Estimated by a model fitted to DFT

[ML-predicted HSE06] monoclinic HfO2 (P21/c), I on O's site next to Sn on Hf's site (remark: shallow levels aren't counted): transition level above valence band (+5/+3) = 0.46 eV
[ML-predicted HSE06] beta-Ga2O3 (C2/m), Mo on Ga's site next to interstitial Be (remark: shallow levels aren't counted): transition level above valence band (+5/+4) = 0.92 eV
[ML-estimated HSE06] anatase TiO2 (I41/amd), Mg on Ti's site next to Zr on Ti's site (remark: shallow levels aren't counted): transition level above valence band (0/-2) = 1.16 eV
[ML-HSE06] IGZO (P2/m), (Fᵢ–Mnᵢ) defect complex, compositionally ordered alloy (remark: shallow levels aren't counted): transition level above valence band (+3/+2) = 0.58 eV
[ML-HSE06] zinc-blende gallium phosphide (F4̄3m), (Ca(Ga)–Hᵢ) defect complex (remark: shallow levels aren't counted): transition level above valence band (0/-2) = 1.89 eV
[surrogate HSE06] cubic diamond (carbon), (Au(C)–Ca(C)) defect complex (remark: shallow levels aren't counted): transition level above valence band (-1/-2) = 4.28 eV
[surrogate HSE06] wurtzite aluminum nitride (P6₃mc), (Nb(Al)–v(N)) defect complex (remark: shallow levels aren't counted): transition level above valence band (+2/+1) = 2.55 eV
[surrogate HSE06] rutile GeO2 (P42/mnm), As on Ge's site next to Fe on Ge's site (remark: shallow levels aren't counted): transition level above valence band (+1/0) = 0.97 eV
[ML-predicted HSE06] 2H-tungsten disulfide, (Na(W)–Te(S)) defect complex (remark: shallow levels aren't counted): transition level above valence band (-2/-3) = 1.18 eV
[surrogate HSE06] zinc-blende ZnSe (F-43m), interstitial C next to interstitial F (remark: shallow levels aren't counted): transition level above valence band (+1/0) = 1.07 eV
[surrogate HSE06] zinc-blende gallium arsenide, (Sc(Ga)–Si(As)) defect complex (remark: shallow levels aren't counted): transition level above valence band (0/-1) = 0.15 eV
[surrogate HSE06] disilicon dinitride oxide (Cmc2₁), (v(O)–Crᵢ) defect complex (remark: shallow levels aren't counted): transition level above valence band (+2/+1) = 1.22 eV
[surrogate HSE06] CuAu-I ordered InGaAs₂ (P4̄m2), (Crᵢ–Crᵢ) defect complex, compositionally ordered alloy (remark: shallow levels aren't counted): transition level above valence band (+2/+1) = 0.49 eV
[estimated HSE06] α-alumina, (Ca(Al)–Ga(O)) defect complex (remark: shallow levels aren't counted): transition level above valence band (-1/-2) = 4.92 eV
[ML-estimated HSE06] HZO (Pc), (Ga(Zr)–Ta(Zr)) defect complex, compositionally ordered alloy (remark: shallow levels aren't counted): transition level above valence band (-2/-4) = 5.35 eV
[estimated HSE06] wurtzite zinc oxide (P6₃mc), (Ga(Zn)–Feᵢ) defect complex (remark: shallow levels aren't counted): transition level above valence band (+3/+2) = 0.8 eV
[ML-estimated HSE06] wurtzite gallium nitride (P6₃mc), (Gaᵢ–Gaᵢ) defect complex (remark: shallow levels aren't counted): transition level above valence band (+4/+2) = 1.23 eV
[estimated HSE06] h-boron nitride, (Cl(N)–Clᵢ) defect complex (remark: shallow levels aren't counted): transition level above valence band (+3/+1) = 0.93 eV
[surrogate HSE06] gallium antimonide-I, (Sr(Ga)–Clᵢ) defect complex (remark: shallow levels aren't counted): transition level above valence band (0/-2) = 0.6 eV
[ML-HSE06] sphalerite-type cadmium telluride, (Ag(Cd)–Sn(Cd)) defect complex (remark: shallow levels aren't counted): transition level above valence band (+1/-1) = 1.18 eV
[ML-estimated HSE06] bixbyite In2O3 (Ia-3), Ga on In's site next to interstitial Cl (remark: shallow levels aren't counted): transition level above valence band (+2/+1) = 0.14 eV
[estimated HSE06] magnesium oxide (Fm3̄m), (F(O)–Mnᵢ) defect complex (remark: shallow levels aren't counted): transition level above valence band (+2/+1) = 4.01 eV
[estimated HSE06] 4H-silicon carbide, (Sn(C)–Nᵢ) defect complex (remark: shallow levels aren't counted): transition level above valence band (+1/0) = 1.58 eV
[ML-predicted HSE06] 2H-MoS2 (P63/mmc), F on S's site next to Hf on Mo's site (remark: shallow levels aren't counted): transition level above valence band (-1/-2) = 1.39 eV